Machine-learning estimates, not calculations

According to ML-HSE06, the Li–H complex (Li_Hf–Hᵢ) in baddeleyite-type HfO₂ has a binding energy of the complex ((Li_Hf-Hᵢ) (q = 0) from Li_Hf (q = -1) + Hᵢ (q = +1), positive means attraction) of 1.11 eV.